InAs1−xSbx (x = 0.0625)/AlSb, pseudomorphic on In0.6Ga0.4As(001) was studied in ML-HSE06 + spin-orbit coupling (remark: this method failed a lab check), where its band offset CBM(AlSb) − CBM(InAs0.9375Sb0.0625) equals 1.10 eV.